Estimated by a model fitted to DFT

When the Mg_Hf-Mo_Hf pair in monoclinic HfO2 in P21/c is calculated with ML-estimated HSE06 (remark: shallow levels aren't counted), the 0/-1 transition level relative to the CBM (downward) is 2.6 eV.